About these data: all values are estimated by a machine-learned model of the named method and are neither calculated nor measured. Some random noise has been added.

Method: ML-estimated DFT-r2SCAN; property: bulk-to-interface segregation energy; structure: Sb occupying one Si site at an interface site in the WC/Si(111) stack (remark: an idealized interface); value: -0.7 eV.
With exchange and correlation described by ML-estimated DFT-r2SCAN, the segregation energy (minimum dopant energy over interface sites minus its energy within the semiconductor) for an interstitial Mn atom at the junction of YIr₂ and Ge(110) (remark: an idealized interface) is -2.1 eV.
If you need the segregation energy (negative when the best interface site is more stable than a site inside the semiconductor) for a substitutional Al atom at the junction of Zr and Si(111) (remark: an idealized interface), ML-estimated DFT-r2SCAN gives -1.2 eV.
The ML-estimated DFT-r2SCAN number for the interfacial dopant segregation energy of the Pt₃In/Si(100) interface with Zn occupying one Si site (remark: an idealized interface) is -1.7 eV.
For substitutional Bi at the buried interface of TiCr₂-covered Si(111) (remark: an idealized interface), we find the ML-estimated DFT-r2SCAN segregation energy (minimum dopant energy over interface sites minus its energy within the semiconductor) to be about -0.88 eV.
Method: ML-estimated DFT-r2SCAN; property: segregation energy (best interface site versus semiconductor bulk, negative values favour pile-up); structure: the Mo interstitial at the plane of contact between amorphous La₂O₃ and Si(100) (remark: an idealized interface; a learned potential made the glass); value: -0.14 eV.
For the interfacial segregation energy (energy at the preferred interface site, taking the semiconductor interior as zero) for B occupying one Ge site at the boundary between Ge(110) and a film of Gd₃Si₅ (remark: an idealized interface), the ML-estimated DFT-r2SCAN value is -1.69 eV.
System: substitutional S at the interface between PdGa₅ and Si(110) (remark: an idealized interface); functional: ML-estimated DFT-r2SCAN; segregation energy (best interface site versus semiconductor bulk, negative values favour pile-up): -2.08 eV.
ML-estimated DFT-r2SCAN | an extra Co atom between lattice sites at the boundary between Si(100) and a film of Mo (remark: an idealized interface) | dopant segregation energy | -2.4 eV
For a system consisting of an interface between amorphous SiO₂ and Si(100) containing a substitutional Ge atom (remark: an idealized interface; a learned potential made the glass), the ML-estimated DFT-r2SCAN interfacial segregation energy is -0.2 eV.
ML-estimated DFT-r2SCAN | the Cl_i defect at the amorphous TiZrO₄/Ge(100) interface (remark: an idealized interface; a learned potential made the glass) | bulk-to-interface segregation energy | about -2.11 eV
This section concerns the Zn_Si substitutional defect located at the SiGe₃(001)/amorphous ZrN₀.₁₉O₁.₇₁ boundary (remark: an idealized interface; a learned potential made the glass), whose dopant segregation energy in ML-estimated DFT-r2SCAN is -0.71 eV.
For a system consisting of an extra Li atom between lattice sites at the junction of ScPt₃ (relaxed from COD 1523300) and Si(100) (remark: an idealized interface), the ML-estimated DFT-r2SCAN segregation energy (dopant energy at the best interface site minus that inside the semiconductor) is about -1.2 eV.
In this work, the segregation energy per dopant atom for Se at a site normally held by Si at the plane of contact between Ti₃Cu₄ and Si(110) (remark: an idealized interface) at the ML-estimated DFT-r2SCAN level is about -2.7 eV.
Applied to Y₂C on Si(100) with Zn on a host lattice site at the interface (remark: an idealized interface), ML-estimated DFT-r2SCAN gives the best-site segregation energy (interface minus semiconductor interior) as -1.6 eV.
The ML-estimated DFT-r2SCAN data give the bulk-to-interface transfer energy (dopant energy at the best interface site minus that in the semiconductor) for one N atom in place of a host Ge atom at the interface that Ge(100) forms with PdCu (remark: an idealized interface) as about -1.4 eV.
According to ML-estimated DFT-r2SCAN, the interfacial dopant segregation energy for an extra Ti atom between lattice sites at the Ta₂Ni/Ge(100) interface (remark: an idealized interface) equals about -2.0 eV.
In the ML-estimated DFT-r2SCAN description of the Mn interstitial sitting between the ScIr (relaxed from COD 1537629) film and the Si(111) surface (remark: an idealized interface), the segregation energy per atom (most stable interface position minus a position inside the semiconductor) is about -2.0 eV.
